Surrogate-model predictions

formula; functional; remark; work of separation [J/m²]
P6/mmm MgB2(0001) on P-4m2 AlInP2(112) [zincblende (110)]; surrogate r2SCAN+rVV10; this method failed a lab check: work of separation; 2.12
hexagonal CuS(0001) on a body-centered tetragonal In(001) substrate; surrogate r2SCAN+rVV10; -; 1.05
tetragonal Ta5Si3(110) on an orthorhombic Ag3PS4(010) substrate; surrogate r2SCAN+rVV10; this method failed a lab check: work of separation; 2.87
tetragonal BaSe3(100) on a cubic SrF2(111) substrate; surrogate r2SCAN+rVV10; -; 0.4
rutile RuO2(101) on an orthorhombic AlInN2(010) [wurtzite (10-10)] substrate; surrogate r2SCAN+rVV10; this method failed a lab check: work of separation; 1.24
α-silicon nitride-structured Si3N4(10−10) covered by Ga(010); surrogate r2SCAN+rVV10; this method failed its lab check; 2.11
tetragonal Th2N2Te(101) on an orthorhombic PbBr2(001) substrate; surrogate r2SCAN+rVV10; -; 0.64
hexagonal Ru2B3(10-12) on a tetragonal BaMoO4(101) substrate; surrogate r2SCAN+rVV10; this method failed a lab check: work of separation; 1.25
hexagonal Ru(10-11) on an orthorhombic GeS(100) substrate; surrogate r2SCAN+rVV10; this method failed a lab check: work of separation; 2.55
tetragonal Mo3B2(201) on a rutile RuO2(100) substrate; surrogate r2SCAN+rVV10; -; 3.98
B-terminated W2B(001) covered by Ru(0001); surrogate r2SCAN+rVV10; this method has passed no lab check, and failed one on pairs that react; 4.98
Fddd TiSi2(010) on F-43m VFeSb(110); surrogate r2SCAN+rVV10; this method failed a lab check: work of separation; 3.12
LaPO4(010) covered by Ti(0001); surrogate r2SCAN+rVV10; this method failed a lab check: a work of adhesion's change between two substrates; 1.23
antifluorite Rh2P(100) on a fcc Rh(111) substrate; surrogate r2SCAN+rVV10; -; 4.48
C15 ScNi2(110) on a fcc Co(100) substrate; surrogate r2SCAN+rVV10; -; 4.05
ε-TaN-structured TaN(10−11) covered by Sr(111); surrogate r2SCAN+rVV10; this method has passed no lab check, and failed one on pairs that react; 1.98